Estimates, from a fitted model

# ML-estimated electron effective mass [m₀]; ML-estimated compression modulus [gigapascals]; ML-estimated volume per atom [Å³]; ML-estimated Debye temperature [K]
Ga₀.₉₂As₁.₀₈Se₀.₃, 0.13 55 23 285
Fe₀.₁₂Al₁.₈₈O₃, 6.2 225 9.1 893
K₃LaO₈Sb₂, 0.53 62 16.6 343
Pb0.57Sn0.43Se, 0.059 52 28 184
InGaP₁.₉B₀.₁ (F4̄3m), 0.11 82 22 361
Ca₄O₃Se, 0.50 86 16.9 473
Zn₀.₂Hg₀.₈Se, 0.035 55 27 162
Na₃Nb₃O₁₁S, 2.2 67 13.4 414
Cd₁.₁₅Fe₀.₆₇Hf₀.₁₅O₄Sc₁.₀₃, 7.8 165 12.4 462
HgSc₂Se₄, 0.16 69 25 197
Na₄S₄Si, 0.44 28.6 22 300
As₂BeSn (I4̄2d), 0.29 70 22 347
Ag0.18Cu1.62Se (Fm-3m), 0.20 77 17.2 201
MgSb₂Sr₂ (P6₃/mmc), 0.34 34.5 33 229
BiBr₁₉K₆Se₄, 0.55 14.9 33 138
Bi₂O₁.₅₄Te₁.₄₆, 0.15 61 23 171